At the ML-DFT-HSE06 level, Ac3O4At (P4/mmm, #123) shows an ε_inf of 4.20.
According to ML-r²SCAN+rVV10 with HSE06 band edges, GaS monolayer/Ir (100) (remark: this method failed a lab check) has a Φ_Bn of 1.04 eV.
According to ML-DFT-r2SCAN, the ZrB2/CdTe (110) metal-semiconductor junction has an interface energy E_int of 1.74 J m⁻².
At the ML-DFT-r2SCAN level, the (131) surface of Ba4H2OCl4 (Cmce) (from the bulk band edges) shows an ionization potential (IP) of 4.97 eV.
At the ML-r²SCAN+rVV10 level, amorphous Ti44Hf37Cr19 oxynitride with 7% N (remark: a learned potential made the glass) shows an energy of formation of -3.17 eV atom⁻¹.
At the ML-DFT-r2SCAN level, amorphous Si56Al44 oxynitride with 22% N (remark: a learned potential made the glass) shows a ΔE_f of -2.52 eV atom⁻¹.
According to ML-DFT-r2SCAN, YNb2Zn2Pd4Pt (I41md) has a bare plasma frequency ω_pl of 3.47 eV.
At the ML-DFT-r2SCAN level, the Be4B/InP (110) metal-semiconductor junction shows an interface energy E_int of 1.32 J m⁻².
At the ML-PBEsol+SOC level, Hf7MnNi8As14P2 (R-3m, #166) shows a bulk resistivity at room temperature of 61 uOhm cm.
At the ML-DFT-r2SCAN level, the (010) face of tellurium dioxide (P2_1/c, #14) shows an ionization potential (IP) of 6.28 eV.
According to an ML model of a dielectric-dependent hybrid+SOC, La0.5Bi0.5Ga0.5Y0.5O3/Ba0.5Ca0.5Zr0.25Hf0.75O3 on KTaO3(001) (remark: this method failed a lab check) has a conduction-band offset (Ba0.5Ca0.5Zr0.25Hf0.75O3 minus La0.5Bi0.5Ga0.5Y0.5O3) of 0.62 eV.
At the ML-DFT-r2SCAN level, the (10-10) face of Hf5Ga3S (P6_3/mcm, #193) shows a γ_surf of 1.79 J m⁻².